ML estimates (not simulated directly)

Task: estimate the ML-r²SCAN result for trigonal Ni$_{2}$Be$_{3}$Si (space group P3m1).
Answer: Poisson ratio 0.27